Cmcm LaRh(001) on P212121 KAs(001)
functional: ML-r²SCAN+rVV10 with HSE06 band edges
remark: this method failed a lab check
n-type barrier height: 0.5 eV

AcMg3Sb3 [R-3], at 300 K
functional: ML-r²SCAN+rVV10
lattice thermal conductivity κ_pure of isotopically pure material: 3 W/m·K

La17Sc6SbO36(010) surface [P1]
functional: ML-DFT (r2SCAN)
ionization potential (IP): 4.0 eV

orthorhombic perovskite-type LaInO3(010) with a Cu(111) overlayer
functional: ML-r²SCAN+rVV10
remark: this method failed a lab check
work of separation (WoS): 2.0 J/m2

Rh5Sb5As2 [C2/m], As_Sb–Sb_As double antisite, charge: 0
functional: ML-r²SCAN+rVV10
total energy change on exchanging the positions of two nearby atoms: 0.2 eV

Tm5Nb2O12 [C2/m]
functional: ML-DFT (r2SCAN)
electron effective mass m*: 4 m_e

Mg3Sc5Zn4W2 [Pmmm]
functional: ML-DFT (r2SCAN)
predicted band gap E_g: 0.0 eV

Ti (titanium) [P63/mmc], Ta at infinite dilution
functional: ML-DFT (r2SCAN)
solution energy referenced to the solute's elemental chemical potential: 0.3 eV

a-Si18.4Zr9.4Ba8.3O63.9
functional: ML-r²SCAN+rVV10
remark: a learned potential made the glass
E_form: -3.3 eV/atom

InBSeS [P-3m1]
functional: ML-r²SCAN+rVV10
remark: without LO-TO splitting
top zone-centre optical mode: 784 cm⁻¹

amorphous Sb37Se48S15
functional: an ML model of a learned potential
volumetric mass density: 4.9 g/cm3

Sr3FeSbO7 [I4mm]
functional: ML-r²SCAN+U and HSE06
static dielectric constant ε_0: 21